Surrogate-model predictions

With surrogate r²SCAN, we obtain for diffusion of interstitial platinum in wurtzite AlN in P6₃mc (2+ charge state) a migration barrier of 1.67 eV.
Calculations on oxygen-site carbon complexed with strontium-site silicon in tetragonal O₃SrTi with ML-predicted HSE yield a binding energy Eb ((C(O)-Si(Sr)) (q = 0) formed from C(O) (q = -2) + Si(Sr) (q = +2), positive means attraction) of 1.34 eV.
Calculations on Fe on Si's site next to O on N's site in beta-Si3N4 in P63/m with ML-HSE yield a binding energy Eb (EF at the CBM, positive means attraction) of -1.12 eV.
Calculations on Ga on Hf's site next to Sb on Zr's site in HfZrO4 in Pc (an ordered alloy) with ML-HSE (remark: shallow levels aren't counted) yield a (−2/−4) defect level above the top of the valence band of 5.38 eV.
With ML-HSE, we obtain for interstitial F next to interstitial Na in alpha-quartz SiO2 in P3221 (remark: shallow levels aren't counted) a (0/−2) defect level above the top of the valence band of 7.52 eV.
With ML-estimated HSE, we obtain for tin-site hafnium complexed with tin-site titanium in rutile O₂Sn a binding energy Eb ((Hf(Sn)-Ti(Sn)) (q = +1) formed from Hf(Sn) (q = 0) + Ti(Sn) (q = +1), positive means attraction) of 0.25 eV.
With ML-HSE, we obtain for gallium-site silver complexed with gallium-site molybdenum in zincblende AsGa in F-43m (remark: shallow levels aren't counted) a (−1/−2) defect level below the bottom of the conduction band of 0.09 eV.
With ML-predicted HSE, we obtain for tungsten-site gallium complexed with tungsten-site silicon in 2H-Se₂W a binding energy Eb ((Ga(W)-Si(W)) (q = 0) formed from Ga(W) (q = 0) + Si(W) (q = 0), positive means attraction) of 0.37 eV.
Calculations on O on Si's site next to Sb on Si's site in 4H-SiC in P63mc with surrogate HSE yield a binding energy Eb (EF at the CBM, positive means attraction) of 1.71 eV.
Calculations on the tungsten–vacancy pair moving on the aluminum sublattice in corundum Al₂O₃ in R-3c (2- charge state) with surrogate r²SCAN yield a migration barrier of 2.84 eV.
With ML-predicted r²SCAN, we obtain for diffusion of interstitial copper in wurtzite OZn in P6₃mc (2+ charge state) a migration barrier of 0.65 eV.
With ML-predicted HSE, we obtain for substitutional fluorine complexed with potassium at an interstitial site in diamond-cubic Ge in Fd-3m (remark: shallow levels aren't counted) a (+1/0) defect level above the top of the valence band of 0.27 eV.
With ML-estimated HSE, we obtain for sulfur-site carbon complexed with nickel at an interstitial site in molybdenite (MoS₂) in P6₃/mmc (remark: shallow levels aren't counted) a (0/−1) defect level below the bottom of the conduction band of 0.48 eV.
Calculations on S on O's site next to interstitial Li in Si2N2O in Cmc21 with ML-HSE yield a binding energy Eb (neutral defects, positive means attraction) of 0.63 eV.
Calculations on Be on In's site next to F on O's site in bixbyite In2O3 in Ia-3 with ML-predicted HSE yield a binding energy Eb (Fermi level at the host's own trapped hole's level, positive means attraction) of -0.24 eV.
With surrogate HSE, we obtain for substitutional silver complexed with oxygen at an interstitial site in diamond cubic Si in Fd-3m a binding energy Eb ((Ag(Si)-Oᵢ) (q = 0) formed from Ag(Si) (q = 0) + Oᵢ (q = 0), positive means attraction) of 0.5 eV.
Calculations on substitutional rhenium complexed with substitutional tin in cubic C in Fd-3m with estimated HSE (remark: shallow levels aren't counted) yield an acceptor ionization energy (0/−1) of 4.32 eV.
Calculations on gallium-site boron complexed with gallium-site tantalum in monoclinic Ga₂O₃ with ML-predicted HSE yield a binding energy Eb (EF at midgap, positive means attraction) of 0.32 eV.
With ML-estimated HSE, we obtain for Sr on Zr's site next to interstitial Fe in ZrSiO4 in I41/amd a binding energy Eb (neutral defects, positive means attraction) of 6.6 eV.
With surrogate HSE, we obtain for B migration by the interstitial mechanism in GeO2 in P42/mnm (rutile, charge -1) a migration barrier of 1.71 eV.
Calculations on Cl migration by the vacancy mechanism in HfSiO4 in I41/amd (zircon-type, on O's site, paired with a vacancy of O, charge -1) with ML-predicted r²SCAN yield a migration barrier of 4.46 eV.
Calculations on lanthanum-site tin complexed with lanthanum-site yttrium in hexagonal La₂O₃ in P-3m1 with surrogate HSE (remark: shallow levels aren't counted) yield a (+1/−1) defect level above the top of the valence band of 3.63 eV.
Calculations on zirconium-site gallium complexed with a native oxygen interstitial in baddeleyite (O₂Zr) with ML-estimated HSE (remark: shallow levels aren't counted) yield a (+1/0) defect level above the top of the valence band of 1.39 eV.
With ML-HSE, we obtain for gallium-site iron complexed with gallium-site zirconium in wurtzite GaN a binding energy Eb ((Fe(Ga)-Zr(Ga)) (q = 0) formed from Fe(Ga) (q = -1) + Zr(Ga) (q = +1), positive means attraction) of 0.71 eV.
Calculations on interstitial C next to interstitial O in MgO in Fm-3m with estimated HSE (remark: shallow levels aren't counted) yield a (+2/+1) defect level above the top of the valence band of 2.58 eV.
With surrogate HSE, we obtain for oxygen-site nitrogen complexed with gallium-site yttrium in monoclinic GaInO₄Zn in P2/m (modeled as an ordered alloy) a binding energy Eb (neutral defects, positive means attraction) of -0.25 eV.
Calculations on the oxygen vacancy complexed with cobalt at an interstitial site in bixbyite O₃Y₂ with surrogate HSE (remark: shallow levels aren't counted) yield a (−1/−2) defect level above the top of the valence band of 5.54 eV.
Calculations on the tungsten–vacancy pair moving on the gallium sublattice in zincblende GaP in F-43m (2- charge state) with ML-r²SCAN yield a migration barrier of 2.34 eV.
With ML-predicted HSE, we obtain for diffusion of interstitial fluorine in zincblende SZn in F-43m (1- charge state) a migration barrier of 1.2 eV.
Calculations on iron at an interstitial site complexed with lithium at an interstitial site in m-HfO₂ with estimated HSE yield a binding energy Eb ((Feᵢ-Liᵢ) (q = +2) formed from Feᵢ (q = +1) + Liᵢ (q = +1), positive means attraction) of -0.13 eV.
With ML-predicted r²SCAN, we obtain for Cr migration by the interstitial mechanism in YF3 in Pnma (orthorhombic, charge +3) a migration barrier of 1.91 eV.
With ML-r²SCAN, we obtain for diffusion of interstitial yttrium in rhombohedral AlLaO₃ in R-3c (1+ charge state) a migration barrier of 1.34 eV.